Crystal & Space group & Case & Method & Remark & Result \\
\hline
Ca$_{3}$Na$_{3}$Ga$_{4}$ & Amm2 & - & ML-r2SCAN+rVV10 & - & estimated energy band gap 0.00 eV \\
Zr$_{4}$W$_{2}$O$_{9}$ & P$\bar{3}$c1 & - & ML-DFT-HSE06 & - & high-frequency dielectric constant 7.69 \\
wurtzite-structured GaN(11$\bar{2}$0)–Pd(001) interface & - & - & ML-r2SCAN+rVV10 with HSE06 band edges & - & n-type Schottky barrier height 1.63 eV \\
Hf6Zr2C & Pmn21 & - & ML-DFT-r2SCAN & - & bulk resistivity at room temperature 124 μΩ·cm \\
Rb2TaZn3IrS8 & Cmmm & Ba on Rb's site, in the growth that favours it most & ML-r2SCAN+rVV10 with HSE06 band edges & further charges may be stable & defect formation energy at mid-gap 0.48 eV \\
Ba10Na3Li2Ni15O30 & P-1 & - & ML-DFT-HSE06 & - & estimated energy band gap 1.69 eV \\
HfRe3Cl16 & P212121 & at 300 K & ML-DFT-r2SCAN & - & κ$_{L}$ (isotopically pure) 0.50 W/mK \\
Rh(110) contact to 1L-SnO & - & - & ML-r2SCAN+rVV10 with HSE06 band edges & this method failed a lab check & n-type Schottky barrier height 2.12 eV \\
Te-Ta-Ge glass (25 at.% Ta and 16 at.% Ge, balance Te) & - & - & ML-r2SCAN+rVV10 & a learned potential made the glass & formation energy relative to the pure elements -0.19 eV/atom \\
BrSe$_2$U (110) surface & #63 & - & ML-r2SCAN+rVV10 & - & work function 5.49 eV \\
Sr$_{4}$AgBi$_{3}$F$_{18}$ & P2$_{1}$/c & - & ML-DFT-r2SCAN & - & enthalpy of formation -3.27 eV/atom \\
AlSe & P6$_{3}$/mmc & neutral Al vacancy (V$_{Al}$), Al-rich growth conditions & ML-DFT (LDA) & - & energy of formation 2.51 eV \\
PtNi$_{5}$Ga$_{6}$ & Cmmm & - & ML-DFT-r2SCAN & - & shear modulus 43.8 GPa \\
K3Sr5Nb4V4O24 & C2 & - & ML-DFT-r2SCAN & - & estimated energy band gap 0.00 eV \\
Y-doped Ga$_{2}$O$_{3}$ glass (21 cation % Y) & - & - & ML-DFT-r2SCAN & a learned potential made the glass & estimated E$_{g}$ (with band tails) 3.41 eV \\
InZrRhV(110) slab & F$\bar{4}$3m & - & ML-DFT-r2SCAN & - & work function 4.06 eV \\